Rough figures, taken from calculations and perturbed at random

approximate HSE06 predicts that the Si_Hf-Ta_Hf complex in monoclinic HfO2 has a binding energy of the pair in charge state +1 of 0.55 eV.
approximate HSE06 gives H at an interstitial site in the first coordination shell of a single Si atom replacing Al in theta-Al2O3 in C2/m a fixed-charge binding energy for Si_Al(+1) + H_i(-1) → Si_Al–H_i(0) of 0.86 eV.
approximate HSE06 gives a vacant aluminum site in rhombohedral LaAlO3 in R-3c a transition level for 0/-3 relative to the VBM of 1.21 eV.
approximate HSE06 gives the nearest-neighbour pair of an empty Zn lattice site and the Te vacancy in ZnTe in F-43m (remark: v_Te can rearrange into a lower defect) a Fermi-level-dependent binding energy at mid-gap of 1.77 eV.
approximate HSE06 gives N on O's site next to interstitial F in bixbyite In2O3 (remark: N_O–F_i can rearrange into a lower defect; F_i can rearrange into a lower defect) a charge-conserving binding energy for N_O(0) + F_i(-1) → N_O–F_i(-1) of -0.34 eV.
approximate r2SCAN predicts that interstitially diffusing As, q = +3 in La2O3 (hexagonal) (remark: The lowest form's or the saddle's largest moves, in the smaller cell and then in HSE06, add up to over 0.8 Å, so HSE06's value is less sure) has a migration barrier (within the (0 0 1) plane) of 2.23 eV.
approximate r2SCAN gives the -1 state of interstitially diffusing H in MoS2 in P63/mmc (bulk 2H) a rate-limiting migration barrier (within the (0 0 1) plane) of 0.66 eV.
approximate HSE06 gives F_int [+1] in LiTaO3 (rhombohedral) (remark: The r2SCAN search in 80 sites also met a path whose top is at only about 2.2 eV; At the highest saddle the closed shell isn't the lowest electronic state) a rate-limiting migration barrier (in all three dimensions) of 2.89 eV.